Surrogate-model predictions

With ML-estimated HSE06, we obtain for substitutional Li on the Zn site directly beside As substituting for O in crystalline InGaZnO4, with Ga and Zn ordered in rows an association energy for As_O(0) + Li_Zn(-1) → As_O–Li_Zn(-1) of 0.25 eV.

Calculations on interstitial Ca atoms with charge +2 in GaP [F-43m] (zinc-blende) with ML-predicted HSE06 yield a migration barrier of 1.42 eV.

Calculations on an interstitial Cr atom in the first coordination shell of Si substituting for C in C [Fd-3m] with ML-estimated HSE06 (remark: shallow levels aren't counted) yield an energy of the 0/-1 transition above the valence band top of 4.6 eV.

With ML-estimated HSE06, we obtain for carbon substituting for arsenic next to niobium in place of one gallium atom in zinc-blende GaAs [F-43m] (remark: shallow levels aren't counted) a 0/-1 level, VBM-referenced of 1.02 eV.

With estimated HSE06, we obtain for a nearest-neighbor pair of substitutional titanium on the hafnium sublattice and substitutional manganese on the hafnium sublattice in monoclinic HfO2 a binding energy in the neutral charge state of 0.12 eV.

Calculations on Nb_Si bound to a nearest-neighbour Si vacancy [-2] in SiC [P63mc] (4H) with ML-r2SCAN yield an activation energy for migration of 3.5 eV.

With ML-predicted HSE06, we obtain for Cl on Se's site next to interstitial Cu in bulk 2H-WSe2 a binding energy in the neutral charge state of 0.44 eV.

Calculations on substitutional beryllium on the aluminum sublattice next to a beryllium interstitial in wurtzite AlN with ML-predicted HSE06 yield a binding energy (positive if they attract) (Be_Al(-1) + Be_i(0) → Be_Al–Be_i(-1)) of 0.51 eV.

With ML-predicted HSE06, we obtain for interstitial copper beside arsenic on the calcium site in CaF2 [Fm-3m] a binding energy of the pair in charge state -3 of 2.32 eV.

With ML-estimated HSE06, we obtain for the O vacancy immediately neighbouring an interstitial F atom in bixbyite In2O3 (remark: shallow levels aren't counted) a (+2/+1) level measured from the valence band maximum of 0.15 eV.

Calculations on O substituting for N adjacent to S occupying one N site in β-Si3N4 [P63/m] with surrogate HSE06 (remark: shallow levels aren't counted) yield a CBM-referenced depth of ε(0/-2) of 1.25 eV.

Calculations on F on O's site next to interstitial Ga in beta-Ga2O3 [C2/m] with ML-predicted HSE06 yield a complex binding energy, F_O(+1) + Ga_i(+1) + 2 e⁻ → F_O–Ga_i(0) of 0.32 eV.